Machine-learning estimates, not calculations

1. HoRh(100) [Pm-3m]/W5Si3(110) [I4/mcm] stack: estimated r²SCAN+rVV10 work of separation W_sep 4.58 J/m^2
2. P63/mmc La(0001) on I-42d CuInS2(101): estimated r²SCAN+rVV10 (remark: this method failed a lab check: work of separation) work of separation W_sep 2.31 J/m^2
3. NbRh3(111) [Pm-3m]/AlF3(0001) [R-3c] stack: estimated r²SCAN+rVV10 (remark: this method failed a lab check: work of separation) work of separation W_sep 1.12 J/m^2
4. I4/mmm BaO2(001) on P-3m1 BaMg2As2(0001): estimated r²SCAN+rVV10 work of separation W_sep 0.83 J/m^2
5. Zr(10-11) [P6_3/mmc]/C(0001) [P6_3/mmc] stack: estimated r²SCAN+rVV10 work of separation W_sep 1.49 J/m^2
6. Pm-3m ThTe(110) on Pm-3m CoAl(110): estimated r²SCAN+rVV10 work of separation W_sep 2.48 J/m^2
7. Pt2Te3(0001) [R-3m]/Re(10-10) [P6_3/mmc] stack: estimated r²SCAN+rVV10 work of separation W_sep 1.96 J/m^2
8. BiOI(001) [P4/nmm]/MoSe2(0001) [P6_3/mmc] stack: estimated r²SCAN+rVV10 work of separation W_sep 0.27 J/m^2
9. Pb(111) on SrF2(110) (fluorite structure): estimated r²SCAN+rVV10 (remark: this method failed a lab check: a work of adhesion's change between two substrates) work of separation W_sep 0.33 J/m^2
10. Fm-3m ScSb(100) on Fd-3m HfW2(100): estimated r²SCAN+rVV10 work of separation W_sep 2.6 J/m^2
11. P63/mcm Y5Ge3(0001) on I4/mmm In(101): estimated r²SCAN+rVV10 work of separation W_sep 2.1 J/m^2
12. Fm-3m TaC(100) on P63/mmc Re(10-11): estimated r²SCAN+rVV10 work of separation W_sep 4.06 J/m^2